Estimates, from a fitted model

Columns: ML-estimated Debye temperature θ_D [kelvin]; ML-estimated melting point [K]; ML-estimated indentation hardness [GPa]; ML-estimated bulk modulus [gigapascals]
Pd3In2 (space group P63/mmc) 240 1300 4.1 130
Ba2Ag5O6 220 1200 3.3 74
Li0.297Rb0.003TaS2 250 1700 4.7 72
Hf16IrS15 310 2300 7.5 140
PrH3 390 1400 5.6 75
ZrGa2Pd 350 1600 5.2 130
LaAu2Ba2 (space group I4/mmm) 130 1100 1.4 30
SmSi3Pt 370 1700 6.7 130
SrCu2As1.89Sb0.11 (space group I4/mmm) 250 1300 2.3 64
LaMgPb 200 1500 2.0 49
Na2Si2Se5 180 770 1.4 20
EuPtTl 160 1400 2.4 76
KFeP 300 1200 3.0 34
Ba2NdTiO6 400 2400 7.4 130
CaCo3B2 590 1800 14 180
Sn3IrP3 330 1300 6.5 100
Mn2InFe2Se2O4 300 1500 3.5 80
TlGa2S2 190 1000 1.4 35
RbH2SNbO3 250 780 2.0 25
SF2 (space group I4/mcm) 180 240 1.1 10
TbNi4Ta 340 1700 7.5 170
Mo0.11Nb0.89 270 2500 1.9 180
La2Co7 240 1300 3.9 100
V0.92Mo0.08Si2 770 1900 12 170